## KTl$_{2}$V$_{3}$F$_{12}$(10$\bar{1}$7) surface in R$\bar{3}$m, from the bulk band edges
ML-HSE06 results
electron affinity: 3.30 eV

## Ti$_{3}$V$_{10}$O$_{16}$(0001) surface in R$\bar{3}$m, from the bulk band edges
ML-r2SCAN+U results
electron affinity: 2.12 eV

## Gd3ONS2 in C2/m, (20-1) surface, from the bulk band edges
ML-HSE06 results
electron affinity: 2.77 eV

## ScVO4 in Cmcm, (112) surface, from the bulk band edges
ML-HSE06 results
electron affinity: 4.38 eV

## RbBaPbF$_{5}$(1 0 1) surface in Cc, from the bulk band edges
ML-HSE06 results
electron affinity: 1.00 eV

## AuInHfF$_{6}$(1 1 0) surface in Cmme, from the bulk band edges
ML-HSE06 results
electron affinity: 3.49 eV

## ordered Hg$_{0.5}$Cd$_{0.5}$O(10$\bar{1}$4) surface in R$\bar{3}$m, from the bulk band edges
ML-r2SCAN results
electron affinity: 4.62 eV

## LiBePS$_{4}$(0 0 1) surface in I$\bar{4}$, from the bulk band edges
ML-HSE06 results
electron affinity: 3.60 eV

## V$_{2}$InTiTe$_{4}$(0 0 1) surface in I$\bar{4}$, from the bulk band edges
ML-HSE06 results
electron affinity: 4.16 eV

## Zn$_{2}$BeO$_{3}$(0 0 1) surface in Immm, from the bulk band edges
ML-HSE06 results
electron affinity: 2.62 eV

## Rb$_{4}$HgSe$_{3}$(1 1 0) surface in Cc, from the bulk band edges
ML-r2SCAN+rVV10 results
electron affinity: 1.98 eV

## calcium cyanamide (CaCN$_{2}$) in R$\bar{3}$c, (11$\bar{2}$0) face, from the bulk band edges
ML-r2SCAN results
electron affinity: 0.78 eV

## RbAc$_{2}$AlS$_{5}$(1 1 1) surface in I4/mcm, from the bulk band edges
ML-HSE06 results
electron affinity: 2.49 eV

## In$_{2}$NiBaF$_{8}$($\bar{1}$ 1 1) surface in P$\bar{1}$, from the bulk band edges
ML-HSE06 results
electron affinity: 3.13 eV

## CaTa$_{6}$O$_{16}$(0 1 1) surface in Pm, from the bulk band edges
ML-r2SCAN results
electron affinity: 3.95 eV

## Cd$_{3}$Ta$_{2}$O$_{8}$(1 1 $\bar{1}$) surface in C2/c, from the bulk band edges
ML-HSE06 results
electron affinity: 3.41 eV

## Sr(C$_{3}$)$_{2}$(0 1 1) surface in Fddd, from the bulk band edges
ML-r2SCAN results
electron affinity: 2.89 eV

## H$_{4}$UO$_{5}$(1 0 0) surface in I4/m, from the bulk band edges
ML-HSE06 results
electron affinity: 4.25 eV

## indium disilicate (In$_{2}$Si$_{2}$O$_{7}$) in C2/m, (0 1 0) face, from the bulk band edges
ML-HSE06 results
electron affinity: 3.22 eV

## Sn$_{6}$ZrO$_{8}$(10$\bar{1}$0) surface in P6$_{3}$mc, from the bulk band edges
ML-r2SCAN results
electron affinity: 3.15 eV

## PdBr4 in Pbca, (001) surface, from the bulk band edges
ML-HSE06 results
electron affinity: 6.02 eV

## ordered Ga$_{0.25}$In$_{0.75}$P(1 1 0) surface in P$\bar{4}$3m, from the bulk band edges
ML-HSE06 results
electron affinity: 4.05 eV

## Ca3In2P4 in C2/c, (001) surface, from the bulk band edges
ML-HSE06 results
electron affinity: 1.97 eV

## SrZn3S4 in P-43m, (210) surface, from the bulk band edges
ML-HSE06 results
electron affinity: 2.94 eV